crystal; case; theory; remark; transition level above valence band (0/-1) [eV]
rocksalt AlN; Cr_Al center; ML-r²SCAN with HSE06 band edges; further charges may be stable; 3.87